Estimates for ideal, clean interfaces

Nb2GaC (0001)/Pd2Si (11-21) | ML-estimated r²SCAN+rVV10 | work of interfacial separation: 4.08 J/m²
Pnma Ca2Ge(011) on Immm CsS(101) | ML-estimated r²SCAN+rVV10 | work of interfacial separation: 0.88 J/m²
Mo (110)/Ti-terminated CaTiO3 (010) | ML-estimated r²SCAN+rVV10 (remark: this method failed a lab check: a work of adhesion's change between two substrates) | work of separation (WoS): 2.04 J/m²
P-3m1 Nd2O2Se(0001) on Pnma YCuS2(001) | ML-estimated r²SCAN+rVV10 | work of interfacial separation: 0.67 J/m²
bcc W (100)/Dy2O2Te (101) | ML-estimated r²SCAN+rVV10 (remark: this method failed a lab check: work of separation) | work of interfacial separation: 2.1 J/m²
Ce(111) on KBr(001) (rock salt structure) | ML-estimated r²SCAN+rVV10 (remark: this method failed a lab check: a work of adhesion's change between two substrates) | work of separation (WoS): 0.43 J/m²
Im-3m Nb(110) on P-3m1 Ag2BaS2(10-11) | ML-estimated r²SCAN+rVV10 (remark: this method failed a lab check: work of separation) | work of interfacial separation: 2.12 J/m²
CuZn (110)/PbWO4 (101) | ML-estimated r²SCAN+rVV10 (remark: this method failed a lab check: a work of adhesion's change between two substrates) | work of separation (WoS): 0.54 J/m²
C2/m Ni3Sn4(100) on Pm-3m ErMg(100) | ML-estimated r²SCAN+rVV10 | work of interfacial separation: 3.33 J/m²
P-62m Pd2Ge(11-21) on P63/mmc V2GaC(0001) | ML-estimated r²SCAN+rVV10 | work of interfacial separation: 4.3 J/m²
PmPo (100)/CoSn2 (110) | ML-estimated r²SCAN+rVV10 | work of interfacial separation: 1.3 J/m²
Hf2Ge (101)/Tl (10-11) | ML-estimated r²SCAN+rVV10 | work of interfacial separation: 1.55 J/m²
BaNbO3 (110)/SmRh (110) | ML-estimated r²SCAN+rVV10 | work of interfacial separation: 1.88 J/m²
P-3m1 TiS2(0001) on F-43m BAs(111)A | ML-estimated r²SCAN+rVV10 | work of interfacial separation: 1.73 J/m²
Pb (100)/MgSb2O6 (001) | ML-estimated r²SCAN+rVV10 (remark: this method failed a lab check: work of separation) | work of interfacial separation: 1.55 J/m²
PtSn (10-11)/CsBr (110) | ML-estimated r²SCAN+rVV10 (remark: this method failed a lab check: work of separation) | work of interfacial separation: 0.59 J/m²
bcc W (111)/PdCoO2 (0001) | ML-estimated r²SCAN+rVV10 | work of interfacial separation: 5.51 J/m²
Hf (10-10)/PbTe (100) | ML-estimated r²SCAN+rVV10 (remark: this method failed a lab check: work of separation) | work of interfacial separation: 2.23 J/m²
SrHg (100)/ZnGa2O4 (100) | ML-estimated r²SCAN+rVV10 (remark: this method failed a lab check: work of separation) | work of interfacial separation: 2.65 J/m²
PrPt2 (110)/InF3 (01-12) | ML-estimated r²SCAN+rVV10 (remark: this method failed a lab check: work of separation) | work of interfacial separation: 2.73 J/m²
Hf5Te4 (110)/cubic GaN (110) | ML-estimated r²SCAN+rVV10 (remark: this method failed a lab check: work of separation) | work of interfacial separation: 1.08 J/m²
Tl(0001) on W-ended W2B(001) (CuAl2 structure) | ML-estimated r²SCAN+rVV10 (remark: this method has passed no lab check, and failed one on pairs that react) | work of separation (WoS): 2.21 J/m²
Nb2Se (001)/Pd (110) | ML-estimated r²SCAN+rVV10 | work of interfacial separation: 2.4 J/m²
Ta (110)/ReB2 (10−10) | ML-estimated r²SCAN+rVV10 (remark: this method has passed no lab check, and failed one on pairs that react) | work of separation (WoS): 5.98 J/m²
LaMg2 (110)/Rh (110) | ML-estimated r²SCAN+rVV10 | work of interfacial separation: 4.15 J/m²
PbI2 (0001)/Rb2PbCl6 (111) | ML-estimated r²SCAN+rVV10 | work of interfacial separation: 0.16 J/m²
LaPd3 (110)/LaLuO3 (100) | ML-estimated r²SCAN+rVV10 (remark: this method failed a lab check: work of separation) | work of interfacial separation: 1.98 J/m²
LiGa (100)/Cu15Si4 (100) | ML-estimated r²SCAN+rVV10 | work of interfacial separation: 2.26 J/m²
RuB2 (110)/NiB (111) | ML-estimated r²SCAN+rVV10 | work of interfacial separation: 3.38 J/m²
Zr (0001)/AgAlS2 (101) | ML-estimated r²SCAN+rVV10 (remark: this method failed a lab check: work of separation) | work of interfacial separation: 2.53 J/m²
Pnma PdSi(011) on P63/mmc PdTe(10-10) | ML-estimated r²SCAN+rVV10 | work of interfacial separation: 1.63 J/m²
I4/mmm K2HgO2(001) on Pnma Sb2S3(100) | ML-estimated r²SCAN+rVV10 | work of interfacial separation: 0.26 J/m²